Estimates, from a fitted model

compound | ML-estimated total thermal conductivity [W/(m K)]
SiS3: 4.04
Si3PdP4: 9.0
Li2ScYF8: 4.31
CsAlSe2 (I4/mcm, tetragonal): 1.04
Hf2Ga2Mo4O19: 2.35
Ca0.05Eu0.95O0.96 (Fm-3m, cubic): 2.39
AgGd(WO4)2: 1.89
NaTa5O13: 2.69
La2SeO6: 3.23
Cs2As3: 0.75
Sr6LaAl2Sb7: 0.82
Na4Li2Ga4Se9: 1.22
Zr0.8Ti0.2MoSb: 6.9
Cs2BeBr4: 0.55
Li2Mo3S3O16: 2.15
Sr9La3Zn3As11: 1.06